Approximate values: calculated results with some random noise added.

System: the BaZnO2 (10-10)/SrGd2O4 (100) interface (remark: 4f levels left out); functional: approximate r2SCAN+rVV10 with HSE06 band edges; conduction-band offset (BaZnO2 minus SrGd2O4): about -0.7 eV.
With approximate HSE06 + spin-orbit coupling, the conduction-band offset (GaAs minus Si0.125Ge0.875) for Si0.125Ge0.875/GaAs on GaAs(110) (remark: this method failed a lab check: barrier for electrons) is 0.15 eV.
In the case of a cadmium-for-gallium substitution paired with a zinc-for-gallium substitution in gallium phosphide, the Eb for (Cd_Ga-Zn_Ga)[−2] formed from Cd_Ga[−1] + Zn_Ga[−1] (positive = bound) from approximate HSE06 is about -0.43 eV.
Based on approximate r2SCAN, the free energy of grain boundary segregation for Ru in Ti at 400 K is estimated at about -1.0 eV.
For the valence-band offset (BiGaO3 minus SiC) of Pcca BiGaO3(010) on 4H SiC(11-20), approximate r2SCAN+rVV10 with HSE06 band edges yields about -1.27 eV.
If you need the migration energy along at least the [1 2 0] direction for silicon-vacancy-assisted migration of silicon-site antimony in 4H-silicon carbide (2- charge state, unpaired electrons: 1), approximate r2SCAN gives 2.93 eV.
Question: For 1L-GeS on a TaSe2 electrode, what is the Wad (unrelaxed) in approximate r2SCAN+rVV10? Answer: 0.14 J m-2.
As for a nitrogen-for-tellurium substitution paired with a nitrogen-for-tellurium substitution in zinc telluride (remark: the host may rearrange around N_Te–N_Te(+2)), the metastable (+1/+2) thermodynamic transition level above the valence band edge with approximate r2SCAN comes out at about 0.8 eV.
Note on N in place of Ge or Si at the interface of Ge on Si0.25Ge0.75(001) (0.79×10¹⁴ per cm²) (remark: another sort of site lies lower; the alloy is an ordered stand-in): energy of segregation to the interface from within Si0.25Ge0.75 with approximate r2SCAN is 0.04 eV.
We report the approximate r2SCAN+rVV10 with HSE06 band edges n-type barrier height for the Ti3AlC2 (0001)/HfSiO4 (101) interface (remark: this method failed a lab check: a barrier's change between two metals on one substrate) as 2.00 eV.
System: Ibam SiSe2(110) on P4/nmm NdOCl(001); functional: approximate r2SCAN+rVV10; work of separation W_sep: about 0.0 J m-2.
